Surrogate-model predictions

estimated r2SCAN+rVV10 gives Pm-3m ZrRu(100) on Fm-3m SrCl2(111) (remark: this method failed a lab check: work of separation) a work of separation of 0.9 J/m².

estimated r2SCAN+rVV10 gives Pm-3m RuAl(110) grown on P6/mmm FeSn(10-10) a work of separation of 2.6 J/m².

estimated r2SCAN+rVV10 predicts that P6_3/mmc Hf3Al3C5(0001) grown on I4/mcm Pt3Ge(101) has a work of separation of 4.4 J/m².

estimated r2SCAN+rVV10 predicts that Fm-3m Co2FeAl(110) on Pnma LaCrO3(001) (remark: this method failed a lab check: work of separation) has a work of separation of 1.5 J/m².